These calculated values have been blurred a little, so none is exact

HfZrO4 (space group Pc), N on O's site next to Y on Zr's site, an ordered alloy by approximate HSE06 -> binding energy (attraction positive) for N_O(+2) + Y_Zr(-1) → N_O–Y_Zr(+1) 0.26 eV
baddeleyite-type HfO2, first-neighbour pair formed by one Sc atom in place of a host Hf atom and Mg substituting for Hf by approximate HSE06 -> binding energy (positive if they attract) (Mg_Hf(0) + Sc_Hf(-1) → Mg_Hf–Sc_Hf(-1)) 0.88 eV